ML-DFT-r2SCAN gives LiGaSi in I4cm a bulk modulus B of 61 GPa. ML-RPBE gives the (11-21) surface of Cu2Ge in P-62m a RPBE adsorption energy of S of -0.69 eV. ML-r2SCAN+rVV10 predicts that B$_{24}$H$_{54}$Al$_{16}$C$_{6}$ glass (density 2.038 g/cm³) (remark: a learned potential made the glass) has a formation energy of -0.05 eV per atom. ML-DFT-r2SCAN gives a V$_{3}$Sn contact on ZnO(000$\bar{1}$) an interfacial energy γ of -1.58 J/m^2. ML-r2SCAN+rVV10 gives the (103) surface of Bi$_{4}$O$_{4}$TeCl$_{2}$ in I4/mmm an ionization potential of 5.07 eV. ML-DFT-r2SCAN gives TmNb in Pbcm an intrinsic resistivity at 300 K of 141 μΩ-cm. ML-HSE06+D3 gives Ti$_{16}$RuCu$_{5}$Te$_{2}$ in P1 a predicted VBM–CBM gap of 0.00 eV. ML-DFT-r2SCAN gives 54.7SiO$_{2}$–24.2Al$_{2}$O$_{3}$–21.1TiO$_{2}$ glass (mol%) (remark: a learned potential made the glass) a formation energy of -3.02 eV per atom.